Estimated by a model fitted to DFT

We ran ML-estimated HSE06 on the F-Li pair (F_i–Li_Hf) in baddeleyite-type HfO2 (remark: shallow levels aren't counted) and found that its charge-state transition level (2-/-) referenced to the VBM is 1.43 eV.